# Properties predicted by machine learning (not first-principles results)

We ran ML-r2SCAN on Fe10Ge5P3 (space group P-1) and found that its spin-orbit-corrected formation energy per atom is -0.1 eV/atom.

When La4Mn6S5 (space group P-1, #2) is calculated with ML-r2SCAN, the spin-orbit-corrected formation energy per atom is -1.3 eV/atom.

We ran ML-r2SCAN on HfZr2Zn4As4 (space group Pm, #6) and found that its spin-orbit-corrected formation energy per atom is -0.6 eV/atom.

When Ba2Ir4GaAl4 (space group Cmcm, #63) is calculated with ML-r2SCAN, the spin-orbit-corrected formation energy per atom is -0.7 eV/atom.